Approximate values from a learned model for possibly hypothetical materials (not first-principles results).

Task: estimate the ML-r2SCAN with HSE06 band edges result for a VPd3/AlGaN2 (000-1) Schottky junction (remark: this method failed a lab check).
Answer: electron barrier height 2.4 eV